Estimated by a model fitted to DFT

compound	space group	system	method	remark	result
α-GaN	-	Be at an interstitial site immediately neighbouring substitutional W on the Ga site	ML-predicted HSE06	shallow levels aren't counted	position of the +5/+4 level above the VBM 0.47 eV
HfO2	Pca21	complex of one Cd atom in place of a host Hf atom and the H_i defect at nearest-neighbour separation	ML-predicted HSE06	shallow levels aren't counted	-1/-3 level relative to the VBM 4.45 eV
4H-SiC	-	N at an interstitial site paired with Mn at an interstitial site at nearest-neighbour distance	ML-estimated HSE06	shallow levels aren't counted	ε(+2/+1) above the valence band maximum 1.05 eV